(010)-oriented Cs₃NbS₄ surface (Fdd2)
functional: ML-r2SCAN+rVV10
VBM depth below vacuum: 4.47 eV

Tl₂Mn₃O₆(O₂) (P-1), (001) slab
functional: ML-DFT-r2SCAN
VBM depth below vacuum: 5.14 eV

(101)-oriented Zr₅Sn₄O₁₅ surface (P-1)
functional: ML-DFT-r2SCAN
VBM depth below vacuum: 5.53 eV

(100)-oriented Li₂PbBaS₄ surface (I-4)
functional: ML-DFT-r2SCAN
VBM depth below vacuum: 6.24 eV

Ba2CeAg3Se3S2 (P3m1), (0001) surface
functional: ML-DFT-r2SCAN
VBM depth below vacuum: 4.37 eV

(0001)-oriented NaCa₂IO₆ surface (R-3)
functional: ML-r2SCAN+U
VBM depth below vacuum: 4.90 eV

(SeOF₃)(BF₄) (R3m), (11-20) slab
functional: ML-r2SCAN+rVV10
VBM depth below vacuum: 9.85 eV

(SF₆)(F₂) (P-1), (21-2) slab
functional: ML-DFT-r2SCAN
VBM depth below vacuum: 9.71 eV

(100)-oriented Sr₂₃CdSi₈O₄₀ surface (P4)
functional: ML-r2SCAN+rVV10
VBM depth below vacuum: 4.17 eV

KNbSe3 (P212121), (010) surface
functional: ML-r2SCAN+rVV10
VBM depth below vacuum: 5.33 eV

Al2GeS (Pmn21), (010) surface
functional: ML-r2SCAN+rVV10
VBM depth below vacuum: 5.08 eV

Na2Gd2FeSb2Se8 (P-1), (1-10) surface
functional: ML-DFT-r2SCAN
VBM depth below vacuum: 4.55 eV